Machine-learning estimates for possibly hypothetical materials:

diamond(111) contacted by ZrPd<sub>3</sub>; ML-r2SCAN; interfacial energy: 3.9 J/m2
SrAl4O7 (Pnma), (001) surface, from the bulk band edges; ML-HSE06; IP: 8.0 eV
amorphous Y62Ga31Si7 oxynitride with 50% N; ML-r2SCAN+rVV10 (remark: a learned potential made the glass); mass density: 5.1 g cm⁻³
amorphous SiO2/HfO2 with an oxide layer of Ag; ML-r2SCAN (remark: a learned potential made the glass; this method failed a lab check; the HfO2 is largely crystalline); ΔV<sub>T</sub>: -0.95 V
Ta<sub>2</sub>ZrMgCs<sub>2</sub>O<sub>6</sub>F<sub>6</sub> (C2/m, #12); ML-PBEsol+U (remark: without LO-TO splitting); ω<sub>max</sub>(Γ): 919 cm^-1
Mg<sub>2</sub>Al<sub>4</sub>P<sub>2</sub>Ir<sub>2</sub>O<sub>17</sub> (P-1, #2), P–Mg antisite pair, charge: 0; ML-r2SCAN; defect formation energy E<sub>form</sub> of a closely spaced antisite pair: 4.8 eV
Ga<sub>3</sub>Pb<sub>5</sub>F<sub>19</sub> (P2/m, #10); ML-r2SCAN; shear elastic modulus: 25 GPa
Si<sub>1−x</sub>Ge<sub>x</sub> (x = 0.9375)/Al<sub>0.875</sub>Ga<sub>0.125</sub>As<sub>0.8125</sub>Sb<sub>0.1875</sub> heterojunction (substrate: Ge(110)); ML-HSE06+SOC (remark: this method failed a lab check); barrier height for holes going from Si<sub>0.0625</sub>Ge<sub>0.9375</sub> to Al<sub>0.875</sub>Ga<sub>0.125</sub>As<sub>0.8125</sub>Sb<sub>0.1875</sub>: 0.8 eV
Sc2Cu2GeTe2Se4 (P-1); ML-HSE06 with spin-orbit coupling where it matters, averaged at 300 K, over all directions; average hole effective mass (HSE06): 0.5 m₀
InCrS2 (Fd-3m); ML-r2SCAN; predicted VBM–CBM gap: 0.0 eV
Si(001) contacted by Sc<sub>5</sub>Si<sub>3</sub>, with segregated Se; ML-r2SCAN; interfacial energy: 0.4 J/m2
Ti(0001) in contact with SnO<sub>2</sub>(110) (rutile structure); ML-r2SCAN+rVV10 with HSE06 band edges; n-type barrier height: -0.4 eV
CuCs<sub>4</sub>SbAs<sub>2</sub> (C2/m, #12), at a temperature of 300 K; ML-r2SCAN+rVV10; lattice thermal conductivity without isotope scattering: 0.4 W/mK
Ba3Sn2VO9 (C2/m); ML-r2SCAN+U; bulk modulus: 165 GPa
Si(110) contacted by CaAl<sub>2</sub>; ML-r2SCAN; interfacial energy: 0.6 J/m2
CrSb<sub>2</sub>S<sub>4</sub>F(20-1) surface (C2/m, #12), from the bulk band edges; ML-r2SCAN+rVV10; IP: 5.4 eV